Neural-network predictions for real and hypothetical materials:

* Li2Be6Co3CuO12 (Pm-3m, no. 221): ML-r2SCAN+U and HSE06 low-frequency dielectric constant 9.8
* DyNi2P2 (I4/mmm, no. 139), (101) face: ML-r²SCAN work function φ 4.83 eV
* Ti2TaPd9 (P4/mmm, no. 123): ML-r²SCAN ΔEf -0.54 eV atom⁻¹
* glassy Mg5As21Se74: ML-r2SCAN+rVV10 (remark: a learned potential made the glass) Young's modulus 14.7 GPa
* Ce3Zr20GaC16N8 (P21/m, no. 11): ML-r²SCAN modulus of rigidity (G) 149 GPa
* hexagonal Ti (0001) deposited on orthorhombic BiInO3 (100): ML-r2SCAN+rVV10 with HSE06 band edges (remark: this method failed a lab check) n-type barrier height 1.51 eV
* Mg3HgSe3S (R3m, no. 160), (10-14) face: ML-r2SCAN+rVV10 IP 6.03 eV
* largely disordered Be3La on amorphous HfO2: ML-r²SCAN (remark: a learned potential made the glass) work per unit area to separate the interface without relaxation 3.25 J/m²
* Al0.6875Ga0.3125As0.1875Sb0.8125/InAs on InP(001): ML-HSE06+SOC (remark: this method failed a lab check) valence-band edge of Al0.6875Ga0.3125As0.1875Sb0.8125 above that of InAs 0.30 eV
* Fe3Cr(PO4)4 (Pm, no. 6): ML-r2SCAN+U ΔEf -2.25 eV atom⁻¹
* Ba6Ta2Hg3Br6O11 (Cc): ML-r2SCAN+rVV10 predicted E_gap 2.81 eV
* Fm-3m BaTe(100) on P63/mmc Ho(10-11): ML-r2SCAN+rVV10 (remark: this method failed a lab check) work of separation 1.12 J/m²
* Pd2AgAu (I4/mmm, no. 139): ML-r²SCAN ΔEf -0.10 eV atom⁻¹
* Gd3Si5 contact to BeTe (001): ML-r²SCAN γ_int -0.08 J/m²
* VFe2Ni5 (Fmm2, no. 42): ML-r²SCAN mean linear CTE at room temperature 11.3 ×10⁻⁶ K⁻¹
* NbCr2Ni9 (P4/mmm, no. 123), neutral vacant chromium site (VCr), chromium chemical potential at its upper limit: ML-r²SCAN formation energy E_f 1.62 eV
* α-Ta (100) deposited on pyrochlore La2Sn2O7 (100): ML-r2SCAN+rVV10 with HSE06 band edges (remark: this method failed a lab check) n-type barrier height 0.18 eV
* Mn4Po3GeO12 (Ima2, no. 46): ML-r2SCAN+U B0 81 GPa
* SrPd2Si (Pmmn, no. 59): ML-r²SCAN ΔEf -0.78 eV atom⁻¹
* Y2HgFeO6 (R-3), at 300 K: ML-r2SCAN+U kL (no isotope scattering) 1.84 W/(m·K)
* HfZrGe2 (Pnma): ML-HSE06 predicted E_gap 0.00 eV
* Ca6Sb2O (Fm-3m): ML-r²SCAN predicted E_gap 0.16 eV
* CuBr2·4H2O (P21/c, no. 14): ML-r2SCAN+U modulus of rigidity (G) 8.8 GPa
* double perovskite Gd2ZnTiO6: ML-r²SCAN (remark: without LO-TO splitting) highest optical phonon frequency at Γ 683 cm-1
* P6/mmm LaGa2(10-12) on Fm-3m SrO(100), fit 2: ML-r2SCAN+rVV10 (remark: this method failed a lab check) work of separation 0.92 J/m²
* InxAl1−xP (x = 0.1875)/InxAl1−xAs (x = 0.3125) heterojunction on Ge(110): ML-HSE06+SOC (remark: this method failed a lab check) valence-band edge of In0.1875Al0.8125P above that of In0.3125Al0.6875As -0.66 eV
* Al3Sc(111) on LaInO3(001) (orthorhombic perovskite structure): ML-r2SCAN+rVV10 (remark: this method failed a lab check) work of separation 2.03 J/m²
* tilasite (CaMg(AsO4)F), tin atom occupying an arsenic lattice site (SnAs): ML-r2SCAN with HSE06 band edges (remark: further charges may be stable) (0/−1) CTL above the VBM 2.10 eV
* BeGaAsTe (Pmn21, no. 31), (100) face: ML-r2SCAN+rVV10 E_surf 0.69 J/m²
* amorphous Ta42Ti34Hf24 oxide: ML-r2SCAN with HSE06's shift (remark: a learned potential made the glass; this method failed a lab check) predicted Tauc gap 4.33 eV
* glassy Ag25Y20Te55: ML-r²SCAN (remark: a learned potential made the glass) static relative permittivity εr 22.1
* In2AlN3 (Cmc21, no. 36), gallium atom occupying a nitrogen lattice site (GaN): ML-r2SCAN with HSE06 band edges (remark: further charges may be stable) (+1/0) CTL above the VBM 1.81 eV